Machine-learning estimates

NbO6TiV in P312, No. 149 by ML-HSE06 hybrid DFT → electronic polarisability 15 Å³ per formula unit
LaPtAuGa2 in R3m by ML-r2SCAN meta-GGA → lowest plasma frequency 3.4 eV
LaS4ScTl2 in P2/m, No. 10 by ML-r2SCAN+rVV10 shifted to the HSE06 gap → direct absorption at 589 nm 0 per μm
Ti3Zn4 in P4/ncc, No. 130 by ML-r2SCAN meta-GGA → rms Fermi velocity 3.2 ×10⁵ m/s